Provenance: each value below was estimated by a machine-learned model emulating the named method, and none was calculated or measured. Some random noise has been added.

What does ML-r2SCAN give for the interfacial dopant segregation energy of substitutional sulfur on the Si site at the boundary between Si (110) and a film of Hf$_{5}$Ge$_{3}$ (remark: an idealized interface)? -3.1 eV.
The interfacial dopant segregation energy that ML-r2SCAN assigns to TiNi$_{3}$ on Si (111) with a single scandium interstitial at the interface (remark: an idealized interface) is about -2.6 eV.
Note that the ML-r2SCAN interface segregation energy (lowest-energy interface site minus semiconductor bulk site) for a single sulfur interstitial in the interfacial region of NiGe/Si (110) (remark: an idealized interface) is -1.6 eV.
The ML-r2SCAN interfacial segregation energy (energy at the preferred interface site, taking the semiconductor interior as zero) for substitutional arsenic at the plane of contact between Nb and SiGe (110) (remark: an idealized interface) is about -1.3 eV.
For arsenic on a host lattice site at the YPd$_{3}$/Si (001) interface (remark: an idealized interface), the ML-r2SCAN dopant segregation energy (positive if the dopant prefers the semiconductor interior to every interface site) is -0.84 eV.
The interface segregation energy (lowest-energy interface site minus semiconductor bulk site) for an interstitial tungsten atom located at the Si (001)/ScRh boundary (remark: an idealized interface), according to ML-r2SCAN, is about -2.2 eV.
Evaluating the minimum segregation energy (interface minus semiconductor interior, at the most favourable site) for Au (fcc) on Ge (111) with the bismuth-on-Ge substitution at the interface (remark: an idealized interface) with ML-r2SCAN gives about -1.16 eV.
For the vanadium interstitial at the plane of contact between ZrSi$_{2}$ (C49) and SiGe (001) (remark: an idealized interface), we find the ML-r2SCAN dopant segregation energy (positive if the dopant prefers the semiconductor interior to every interface site) to be -2.04 eV.
Question: For indium on the Si sublattice located at the Si (110)/HfGe$_{2}$ boundary (remark: an idealized interface), what is the interface segregation energy (referenced to the dopant inside the semiconductor, negative if the best interface site attracts it) in ML-r2SCAN? Answer: -1.44 eV.
Note on nitrogen at an interstitial site at the interface of Si (001) with an overlayer of Pt$_{3}$Ga (remark: an idealized interface): best-site segregation energy with ML-r2SCAN is about -1.3 eV.
Using ML-r2SCAN, we find that the segregation energy (negative when the best interface site is more stable than a site inside the semiconductor) for the bismuth-on-Si substitution at the interface that Si (111) forms with PdCu$_{3}$ (relaxed from COD 5910109) (remark: an idealized interface) is about -0.9 eV.
With exchange and correlation described by ML-r2SCAN, the interfacial segregation energy (energy at the preferred interface site, taking the semiconductor interior as zero) for tellurium substituting for Si at the plane of contact between a-Ta$_{0.8}$B$_{0.2}$O$_{2.3}$ and Si$_{3}$Ge (001) (remark: an idealized interface; a learned potential made the glass) is -1.3 eV.
Checked the ML-r2SCAN interface segregation energy (lowest-energy interface site minus semiconductor bulk site) for one palladium atom in an interstitial position at the buried interface of HfRu-covered Si (001) (remark: an idealized interface) and got about -1.4 eV.
ML-r2SCAN puts the segregation energy (final minus initial energy as the dopant leaves the semiconductor interior for the best interface site) for an extra aluminum atom between lattice sites at the interface of Si (001) with an overlayer of PtSn$_{2}$ (relaxed from COD 1539835) (remark: an idealized interface) at about -2.9 eV.
